Surrogate-model predictions

surrogate r2SCAN+rVV10 predicts that cubic niobium-tin(111) with a hexagonal praseodymium(0001) overlayer has an ideal work of separation (W$_{sep}$) of 2.7 J m⁻².

surrogate r2SCAN+rVV10 gives rhombohedral KNdS$_{2}$(0001) with a WC-type molybdenum phosphide (0001) overlayer (remark: this method failed a lab check: work of separation) an ideal work of separation (W$_{sep}$) of 0.6 J m⁻².

surrogate r2SCAN+rVV10 gives orthorhombic chromium monoboride (010) with a tetragonal dihafnium silicide (001) overlayer an ideal work of separation (W$_{sep}$) of 5.8 J m⁻².

surrogate r2SCAN+rVV10 predicts that stannite Cu$_{2}$CdGeTe$_{4}$(001) with a hexagonal LiPd(10$\bar{1}$0) overlayer (remark: this method failed a lab check: work of separation) has an ideal work of separation (W$_{sep}$) of 1.6 J m⁻².

surrogate r2SCAN+rVV10 predicts that I4/mmm TiAl3(001) on Pm-3m LaPd3(100) has an ideal work of separation (W$_{sep}$) of 4.5 J m⁻².

surrogate r2SCAN+rVV10 gives rhombohedral RbSmS$_{2}$(0001) with a tetragonal Hf$_{3}$Te$_{2}$(001) overlayer (remark: this method failed a lab check: work of separation) an ideal work of separation (W$_{sep}$) of 0.2 J m⁻².

surrogate r2SCAN+rVV10 predicts that hexagonal potassium antimonide (10$\bar{1}$0) with an orthorhombic TcP$_{3}$(100) overlayer has an ideal work of separation (W$_{sep}$) of 0.6 J m⁻².

surrogate r2SCAN+rVV10 gives spinel magnesium orthogermanate (110) with a fcc aluminum(100) overlayer (remark: this method failed a lab check: work of separation) an ideal work of separation (W$_{sep}$) of 2.1 J m⁻².

surrogate r2SCAN+rVV10 predicts that cubic LaNi$_{2}$(100) with a cubic nickel monoaluminide (110) overlayer has an ideal work of separation (W$_{sep}$) of 2.9 J m⁻².

surrogate r2SCAN+rVV10 gives rhombohedral Ba$_{2}$PCl(0001) with a tetragonal pentamolybdenum trisilicide (101) overlayer (remark: this method failed a lab check: work of separation) an ideal work of separation (W$_{sep}$) of 0.9 J m⁻².

surrogate r2SCAN+rVV10 gives tetragonal Nb$_{5}$Se$_{4}$(100) with a cubic cobalt aluminide (111) overlayer an ideal work of separation (W$_{sep}$) of 2.3 J m⁻².

surrogate r2SCAN+rVV10 gives bcc sodium(110) with a CsCl-type NdCd(111) overlayer an ideal work of separation (W$_{sep}$) of 0.9 J m⁻².

surrogate r2SCAN+rVV10 gives Zr(0001) on LaGaO3(010) (orthorhombic perovskite structure) (remark: this method failed a lab check: a work of adhesion's change between two substrates) a separation work of 3.8 J m⁻².

surrogate r2SCAN+rVV10 predicts that C2/m NbSb2(10-1) on I41/amd Sn(101) has an ideal work of separation (W$_{sep}$) of 0.9 J m⁻².

surrogate r2SCAN+rVV10 gives rock-salt potassium iodide (100) with a fcc platinum(100) overlayer (remark: this method failed a lab check: work of separation) an ideal work of separation (W$_{sep}$) of 0.8 J m⁻².

surrogate r2SCAN+rVV10 gives cubic iridium(100) with a fcc actinium(111) overlayer an ideal work of separation (W$_{sep}$) of 4.4 J m⁻².